Estimates from a network trained on simulations for known or invented materials (not simulated directly).

Compound  Functional  Remark  p-type Schottky barrier [eV]
tetragonal Fe$_{2}$B(101) on cubic SiC$_{2}$N$_{4}$(110)  ML-r²SCAN+rVV10 with HSE06 band edges  this method failed a lab check  2.70
cubic La(111) on hexagonal BN(0001), lattice match 2  ML-r²SCAN+rVV10 with HSE06 band edges  this method failed a lab check  4.26
cubic ScPd$_{3}$(110) on orthorhombic InS(100)  ML-r²SCAN+rVV10 with HSE06 band edges  this method failed a lab check  1.69
tetragonal IrO$_{2}$(100) on orthorhombic Y$_{3}$TaO$_{7}$(100), lattice match 2  ML-r²SCAN+rVV10 with HSE06 band edges  this method failed a lab check  1.88